amorphous Si₀.₇₄Ta₀.₂₆O₂.₁₃ / ML-r2SCAN with HSE06's shift (remark: a learned potential made the glass; this method failed a lab check) / predicted band gap energy by the Tauc method: 5.4 eV
monoclinic Ga4 Hg3 O9 Tl1 (No. 15) / ML-r²SCAN / clamped-ion dielectric permittivity ε(∞): 4.9
monoclinic Cr1 Mn15 O32 (No. 12) / ML-r2SCAN+U / bulk modulus B: 96 GPa
tetragonal Al1 Bi1 Pd2 (No. 129) / ML-r²SCAN / predicted band gap: 0.0 eV
triclinic Be4 Hf1 N4 (No. 2) / ML-r²SCAN / bulk modulus B: 192 GPa
triclinic Se1 Sn4 Te3 (No. 2), Pb substituting for Se / an ML model of the study of a defect (r2SCAN+rVV10, against HSE06's band edges) (remark: further charges may be stable) / defect formation enthalpy at mid-gap EF under the growth conditions most favourable to the defect: 1.7 eV
tetragonal C1 Ta2 (No. 140) / ML-r²SCAN / electrical resistivity at 300 K: 23 μΩ cm
trigonal N4 Pt5 Zr12 (No. 150) / ML-r²SCAN / bulk modulus B: 176 GPa
Fm-3m Al(100) on Fm-3m Au(110), fit 4 / ML-r2SCAN+rVV10 (remark: this method failed a lab check) / interface separation energy: 2.9 J/m2
tetragonal Ca2 Ga1 La1 N1 (No. 123), (110) facet / ML-r²SCAN / surface formation energy: 0.8 J/m2
rhombohedral Br2 Hf2 Nb1 (No. 166), (011̄5) facet / ML-BEEF-vdW, on RPBE's structures / O adsorption energy (BEEF-vdW): -2.0 eV
monoclinic In1 K3 O3 (No. 12) / ML-HSE / predicted band gap: 3.4 eV
triclinic P2 Rh1 Si3 (No. 1), (102̄) facet, from the bulk band edges / ML-r²SCAN / IP: 5.3 eV
Fm3̄m Ca(100)/I4̄2d AgGaSe₂(101) contact / ML-r2SCAN+rVV10 with HSE06 band edges (remark: this method failed a lab check) / electron Schottky barrier: -0.1 eV
Te4MoPtAu (Pnma) / ML-r2SCAN and r2SCAN+rVV10 / low-frequency dielectric constant: 21
trigonal P2 Sn2 Sr1 (No. 164) / ML-r2SCAN+rVV10 / plasma energy: 0.9 eV